Surrogate-model predictions

Task: estimate the ML-estimated r²SCAN+rVV10 result for F-43m HoNiSb(110) on Pa-3 RuTe2(110).
Answer: interfacial work of separation 1.9 J/m^2

Q: What does ML-estimated r²SCAN+rVV10 give for hexagonal Hf$_{5}$Ge$_{3}$(10-10) on orthorhombic SrNbO$_{3}$(100)?
A: The interfacial work of separation is 2.82 J/m^2.

Task: estimate the ML-estimated r²SCAN+rVV10 result for La(111) on KBr(001) (rock salt structure) (remark: this method failed a lab check: a work of adhesion's change between two substrates).
Answer: interfacial work of separation 0.44 J/m^2

Q: What does ML-estimated r²SCAN+rVV10 give for fcc Cu(111) on cubic Th$_{3}$P$_{4}$(110) (remark: this method failed a lab check: work of separation)?
A: The interfacial work of separation is 2.12 J/m^2.

Q: What does ML-estimated r²SCAN+rVV10 give for hexagonal WC(11-20) on trigonal GaAsO$_{4}$(0001) (remark: this method failed a lab check: work of separation)?
A: The interfacial work of separation is 2.23 J/m^2.

Q: What does ML-estimated r²SCAN+rVV10 give for TiAl(101) on top of HfO$_{2}$(001) (baddeleyite type) (remark: this method failed a lab check: a work of adhesion's change between two substrates)?
A: The interfacial work of separation is 1.96 J/m^2.

Task: estimate the ML-estimated r²SCAN+rVV10 result for A15 Nb$_{3}$Au(100) on tetragonal Rb$_{2}$CaH$_{4}$(001) (remark: this method failed a lab check: work of separation).
Answer: interfacial work of separation 0.87 J/m^2

Task: estimate the ML-estimated r²SCAN+rVV10 result for β-W(110) on chalcopyrite CuInTe$_{2}$(110) (remark: this method failed a lab check: work of separation).
Answer: interfacial work of separation 2.43 J/m^2